amorphous SiO2/HfO2 with an oxide layer of 75% Lu and 25% Ra by ML-r2SCAN (remark: a learned potential made the glass; this method failed a lab check; the HfO2 is largely crystalline) -> threshold voltage shift -0.492 V
orthorhombic AlInCa2Se5 (Cmc2_1, no. 36), at 300 K by ML-r2SCAN+rVV10 -> isotopically pure κ_ph 0.97 W/m·K